ML estimates for known or invented materials (not simulated directly).

1L SnO/Cu(100) | ML-r²SCAN+rVV10 | Wad (unrelaxed) 1.24 J m-2
Pt(001) on top of ScN(001) | ML-r²SCAN+rVV10 with HSE06 band edges | barrier height ΦBn 0.14 eV
Sr2CaAg [P4mm] | ML-r2SCAN | shear modulus of elasticity 10.4 GPa
cubic Ir(111) deposited on layered hexagonal MgMoN2(0001) | ML-r²SCAN+rVV10 with HSE06 band edges (remark: this method failed a lab check) | barrier height ΦBn 1.61 eV
Ni3S4Zn(210) surface [C2], from the bulk band edges | ML-HSE06 | ionization energy 6.31 eV
BiClO [R-3m] | ML-r²SCAN, averaged at 300 K, over all directions | average hole effective mass 1.99 m_e
Cd2GaAgTe3PtS3 [C2221], neutral Ag vacancy, Ag-rich | ML-r2SCAN | formation enthalpy 0.77 eV
monolayer SnO on Mg(0001) | ML-r²SCAN+rVV10 | Wad (unrelaxed) 0.30 J m-2
ordered Lu2Zn0.5Cd0.5Se4 [P63mc], neutral Se vacancy defect (v(Se)), selenium chemical potential at its upper limit | ML-r²SCAN+rVV10 | formation enthalpy 3.35 eV
O15P5Pb2Rb [Pmmn] | ML-r2SCAN | formation energy -2.28 eV per atom
amorphous Si46Al30B24 oxide | ML-r2SCAN (remark: a learned potential made the glass) | εs 4.56
Ag3TaTe4 [P-43m] | ML-r2SCAN | K0 18.7 GPa